Surrogate-model predictions for possibly hypothetical materials.

| Formula | Theory | Remark | Work of separation W_sep [J/m2] |
|---|---|---|---|
| hexagonal LaCu2 (10-11) grown on rhombohedral bismuth (01-12), fit 2 | ML-r2SCAN+rVV10 | this method failed a lab check | 1.5 |